| Crystal | Symmetry | Case | Functional | Remark | Result |
|---|---|---|---|---|---|
| monoclinic Al2As3Ga | Cc | Si_Al, in the growth limit that most favours this defect | ML-r2SCAN with HSE06 band edges | further charges may be stable | formation energy with Fermi level in mid gap 0.4 eV |
| orthorhombic scandium tungstate | Pbcn | F_O, in the growth limit that most favours this defect | ML-r2SCAN with HSE06 band edges | further charges may be stable | formation energy with Fermi level in mid gap 0.6 eV |
| triclinic I4Nb2Se3Te | P1 | H_i | an ML model of the study of a defect (r2SCAN+rVV10, against HSE06's band edges) | further charges may be stable | defect's formation energy in mid-gap, under the growth that favours it 1.6 eV |
| tetragonal Ho6O12W | P4_22_12 | Er_Ho, in the growth limit that most favours this defect | ML-r2SCAN with HSE06 band edges | further charges may be stable | formation energy with Fermi level in mid gap 0.0 eV |
| cubic Cd16PdTe16 | I-43m | V_Te, in the growth limit that most favours this defect | ML-r2SCAN with HSE06 band edges | further charges may be stable | formation energy with Fermi level in mid gap 1.9 eV |
| Sr2Sn | Pnma | Ho on Sr's site, in the growth that favours it most | ML-r2SCAN with HSE06 band edges | further charges may be stable | formation energy with Fermi level in mid gap 0.1 eV |
| triclinic Al4Ba3O9 | P-1 | H_i, in the growth limit that most favours this defect | ML-r2SCAN with HSE06 band edges | further charges may be stable | formation energy with Fermi level in mid gap 0.7 eV |
| monoclinic InSbSe | Pm | P_Se, in the growth limit that most favours this defect | ML-r2SCAN+rVV10 with HSE06 band edges | further charges may be stable | formation energy with Fermi level in mid gap 0.7 eV |
| orthorhombic BaSc2Te4 | Pnma | H_i, in the growth limit that most favours this defect | ML-r2SCAN+rVV10 with HSE06 band edges | further charges may be stable | formation energy with Fermi level in mid gap 1.8 eV |
| tetragonal ordered In0.5Ga0.5P | P-4m2 | Zr_In, in the growth limit that most favours this defect | ML-r2SCAN with HSE06 band edges | further charges may be stable | formation energy with Fermi level in mid gap 2.0 eV |
| tetragonal copper aluminium diselenide | I-42d | V_Cu, in the growth limit that most favours this defect | ML-r2SCAN with HSE06 band edges | further charges may be stable | formation energy with Fermi level in mid gap -0.5 eV |
| monoclinic In2O9Sc4 | P2_1/c | Ca_Sc, in the growth limit that most favours this defect | ML-r2SCAN with HSE06 band edges | further charges may be stable | formation energy with Fermi level in mid gap 0.5 eV |
| hexagonal gallium(III) nitride | P6_3mc | H_i | an ML model of the study of a defect (r2SCAN, against HSE06's band edges) | further charges may be stable | defect's formation energy in mid-gap, under the growth that favours it 2.0 eV |
| YAlN2 | I-42d | Al on Y's site, in the growth that favours it most | ML-r2SCAN with HSE06 band edges | further charges may be stable | formation energy with Fermi level in mid gap 1.1 eV |
| orthorhombic Bi5I8La3O8 | Cmm2 | Pr_Bi | an ML model of the study of a defect (r2SCAN+rVV10, against HSE06's band edges, with one trapped carrier's self-interaction removed) | further charges may be stable | defect's formation energy in mid-gap, under the growth that favours it 0.2 eV |
| Mg2B24C | P-4n2 | N on C's site, in the growth that favours it most | ML-r2SCAN with HSE06 band edges | further charges may be stable | formation energy with Fermi level in mid gap 1.2 eV |
| MgCdSi2P4 | I-4 | Al on Si's site, in the growth that favours it most | ML-r2SCAN with HSE06 band edges | further charges may be stable | formation energy with Fermi level in mid gap 0.6 eV |
| rhombohedral Ba2CN2O | R-3m | N_i, in the growth limit that most favours this defect | ML-r2SCAN with HSE06 band edges | further charges may be stable | formation energy with Fermi level in mid gap 3.4 eV |
| CuP2Se | Pbca | S on Se's site, in the growth that favours it most | ML-r2SCAN+rVV10 with HSE06 band edges | further charges may be stable | formation energy with Fermi level in mid gap 0.1 eV |
| orthorhombic ordered Hg0.25Zn0.75Te | Pmn2_1 | Sm_Hg | an ML model of the study of a defect (r2SCAN+rVV10, against HSE06's band edges, with one trapped carrier's self-interaction removed) | further charges may be stable | defect's formation energy in mid-gap, under the growth that favours it 1.7 eV |
| tetragonal ordered Ga0.75Al0.25P | I-42m | Mn_Ga | an ML model of the study of a defect (r2SCAN, against HSE06's band edges) | further charges may be stable | defect's formation energy in mid-gap, under the growth that favours it 0.6 eV |
| GaB4As5 | I-4 | Be on B's site | an ML model of the study of a defect (r2SCAN+rVV10, against HSE06's band edges) | further charges may be stable | defect's formation energy in mid-gap, under the growth that favours it -0.1 eV |
| monoclinic GeO6S2 | P2_1/c | Sb_Ge, in the growth limit that most favours this defect | ML-r2SCAN with HSE06 band edges | further charges may be stable | formation energy with Fermi level in mid gap 1.6 eV |
| monoclinic GeLa2S5 | P2_1/c | Se_S, in the growth limit that most favours this defect | ML-r2SCAN+rVV10 with HSE06 band edges | further charges may be stable | formation energy with Fermi level in mid gap 0.1 eV |